FeV5Rh6 in Immm by ML-DFT (r2SCAN) -> colour parameter L* 84
Y6Si8Ge4TeSe14 in Cm by ML-r²SCAN+rVV10 -> magnetization M 0.00 Bohr magnetons per atom
LiGd4CuO8 in Cmmm by ML-r²SCAN shifted to the HSE06 gap -> Δn(λ → ∞) 0.20
Ba4Hf2Co9Ni2Ir3 in R-3m by ML-DFT (r2SCAN) -> avg. Im ε_inter for λ from 800 to 2500 nm 31
Y4SnSe2Te in P2/m by ML-DFT (r2SCAN) -> Fermi-level density of states 0.36 per eV per atom
Ag2MgSiSe3O in Pc by ML-DD-r²SCANH with spin-orbit coupling -> E_g^dir − E_g (DD-r2SCANH) 0.09 eV
ZnGa4As4Te in Cmc2_1 by ML-hybrid DFT (HSE06) -> estimated smallest direct gap 1.3 eV
TiZr2Pt4Zn in R-3m by ML-DFT (r2SCAN) -> visible light transmittance of a 10 nm film 39 %